crystal & symmetry & system & functional & remark & result \\
\hline
P-31m Ta2N(11-2-1) on Cm ScAl3N4(010) [wurtzite (11-20)] & - & - & ML-r2SCAN+rVV10 with HSE06 band edges & this method failed a lab check & electron barrier 2.08 eV \\
calcium metagermanate & P$\bar{1}$ & nitrogen-on-oxygen substitution, in the growth regime where the defect forms most readily & ML-r2SCAN with HSE06 band edges & further charges may be stable & formation energy with Fermi level in mid gap 2.58 eV \\
As$_{0.49}$Se$_{0.32}$Te$_{0.19}$ glass & - & - & ML-r2SCAN & a learned potential made the glass & static dielectric constant 15.5 \\
GaP(100) [F$\bar{4}$3m] deposited on Ba$_3$As$_2$O$_8$(0001) [R$\bar{3}$m] & - & - & ML-r2SCAN+rVV10 with HSE06 band edges & - & valence offset (film less substrate) 3.69 eV \\
Al$_{0.53}$B$_{0.28}$Ni$_{0.19}$ glass & - & - & ML-r2SCAN & a learned potential made the glass; the modulus is about 15% above a fully relaxed glass's & Young's modulus 142 GPa \\
BaGdAuSe$_3$ & Cmcm & gold antisite on the barium site & ML-r2SCAN with HSE06 band edges & further charges may be stable & transition level above valence band (+1/0) 0.05 eV \\
Cd & I41/amd & dilute In solute & ML-r2SCAN & - & heat of solution from its element 0.15 eV \\
In0.3125Ga0.6875Sb/In0.4375Ga0.5625As0.125Sb0.875 on In0.25Al0.75Sb(001) & - & - & ML-HSE06 + spin-orbit coupling & this method failed a lab check & hole barrier from the first layer into the second 0.04 eV \\
C$_{22}$H$_{32}$CoN$_2$O$_{10}$ & P1 & - & ML-r2SCAN+rVV10 & - & mean lattice thermal conductivity with one isotope of each element at 300 K by the Boltzmann equation in r2SCAN 1.61 W/(m K) \\
S$_{0.41}$Se$_{0.38}$Ge$_{0.21}$ glass & - & - & ML-r2SCAN & a learned potential made the glass & static dielectric constant 6.31 \\
RuSn & P6/mmm & (10$\bar{1}$1) surface & ML-r2SCAN & - & adsorption energy of CO by r2SCAN -2.28 eV \\
Fm-3m CaS(100) on Fm-3m BaSe(100) & - & - & ML-r2SCAN+rVV10 with HSE06 band edges & - & valence offset (film less substrate) -0.35 eV \\